Values estimated by a neural network

When the (010) surface plane of orthorhombic BaNp2SiTe4 (I222, #23) is calculated with ML-r²SCAN+rVV10, the IP is 4.44 eV. We ran ML-r2SCAN on the (201) surface plane of triclinic Gd8Y7CrO24 (P-1, #2) and found that its IP is 4.86 eV. We ran ML-r²SCAN+rVV10 on the (312) surface of AgTaMo2S6 (Cmc21) and found that its IP is 5.17 eV. We ran ML-r2SCAN on the (0001) surface plane of trigonal TlMgSbCl6 (P312, #149) and found that its IP is 6.23 eV. When the (10-11) surface plane of rhombohedral Cs2Na2ZnAs2 (R-3m, #166) is calculated with ML-r²SCAN+rVV10, the IP is 2.26 eV. When the (010) surface plane of orthorhombic magnesium silicon phosphide (Cmce, #64) is calculated with ML-r2SCAN, the IP is 5.11 eV. When the (001) surface plane of triclinic Sr2Al2Ga3HSe9 (P-1, #2) is calculated with ML-r2SCAN, the IP is 5.76 eV. When the (100) surface of Cs3Li2Nb3S3Br12Cl2 (I-4m2) is calculated with ML-r2SCAN, the IP is 6.39 eV. When the (01-1) surface plane of triclinic Sc(GaH3)Cl3 (P-1, #2) is calculated with ML-r2SCAN, the IP is 7.64 eV. When the (110) surface plane of cubic Cs2NaBiBr6 (Fm-3m, #225) is calculated with ML-r2SCAN, the IP is 6.59 eV. When the (131) surface plane of orthorhombic NaCo2InF8 (Cmmm, #65) is calculated with ML-r²SCAN+U, the IP is 6.51 eV. We ran ML-r2SCAN on the (010) surface plane of orthorhombic Li2GdGaO4 (Pmn21, #31) and found that its IP is 5.77 eV. We ran ML-r2SCAN on the (010) surface plane of monoclinic GaHfF7 (P21/c, #14) and found that its IP is 10.27 eV. We ran ML-r2SCAN on the (132) surface plane of triclinic Na2CrF8 (P-1, #2) and found that its IP is 8.82 eV. When the (103) surface plane of tetragonal SrBe2AsP (I4mm, #107) is calculated with ML-r²SCAN+rVV10, the IP is 4.07 eV. When the (101) surface plane of tetragonal Ra2Hf2Se3S3 (P-421m, #113) is calculated with ML-r²SCAN+rVV10, the IP is 5.06 eV.